formula  theory  result
trigonal La2O2S (0001) on an orthorhombic Rb2S3 (100) substrate  ML-r2SCAN+rVV10 with HSE06 band edges  barrier height for holes going from La2O2S to Rb2S3 -0.73 eV
Cmcm SnSe(111) on Cmc21 Bi2SiO5(110)  ML-r2SCAN+rVV10 with HSE06 band edges  barrier height for holes going from SnSe to Bi2SiO5 2.75 eV